Estimated by a model fitted to DFT

Task: estimate the ML-estimated r2SCAN+rVV10 result for a film of TbTe(100) [Fm$\bar{3}$m] on Rh(111) [Fm$\bar{3}$m].
Answer: work of separation 2.74 J/m²

Task: estimate the ML-estimated r2SCAN+rVV10 result for a film of Nb$_3$Te(111) [Pm$\bar{3}$n] on SrF$_2$(111) [Fm$\bar{3}$m] (remark: this method failed a lab check: work of separation).
Answer: work of separation 1.35 J/m²

Task: estimate the ML-estimated r2SCAN+rVV10 result for a film of PrMg$_2$(111) [Fd$\bar{3}$m] on Rb$_2$O(111) [Fm$\bar{3}$m] (remark: this method failed a lab check: work of separation).
Answer: work of separation 0.65 J/m²

Task: estimate the ML-estimated r2SCAN+rVV10 result for a film of SrTl(110) [Pm$\bar{3}$m] on TaO$_2$(110) [P4$_2$/mnm].
Answer: work of separation 1.53 J/m²

Q: What does ML-estimated r2SCAN+rVV10 give for a film of TiAl$_3$(101) [I4/mmm] on HfMo$_2$(111) [Fd$\bar{3}$m]?
A: The work of separation is 4.56 J/m².

Q: What does ML-estimated r2SCAN+rVV10 give for a film of PdTe(10$\bar{1}$0) [P6$_3$/mmc] on Ta(110) [Im$\bar{3}$m]?
A: The work of separation is 3.31 J/m².

Task: estimate the ML-estimated r2SCAN+rVV10 result for a film of Ni$_2$In$_3$(10$\bar{1}$0) [P$\bar{3}$m1] on Sr$_2$Ru$_3$O$_{10}$(100) [C2/m].
Answer: work of separation 1.91 J/m²

Q: What does ML-estimated r2SCAN+rVV10 give for Fd-3m ScNi2(100) on P21/m TiS3(001) (remark: this method failed a lab check: work of separation)?
A: The work of separation is 3.7 J/m².

Task: estimate the ML-estimated r2SCAN+rVV10 result for a film of TiC(100) [Fm$\bar{3}$m] on Ti$_6$Ge$_5$(110) [Ibam].
Answer: work of separation 2.79 J/m²

Q: What does ML-estimated r2SCAN+rVV10 give for a film of AlN(11$\bar{2}$0) [P6$_3$mc] on Ca$_2$SiO$_4$(010) [Pnma]?
A: The work of separation is 1.64 J/m².

Task: estimate the ML-estimated r2SCAN+rVV10 result for I4/mmm ZrH2(112) on Fm-3m TbTe(100).
Answer: work of separation 1.31 J/m²

Q: What does ML-estimated r2SCAN+rVV10 give for a film of ZrSiO$_4$(100) [I4$_1$/amd] on Ba$_2$NF(0001) [R$\bar{3}$m]?
A: The work of separation is 1.15 J/m².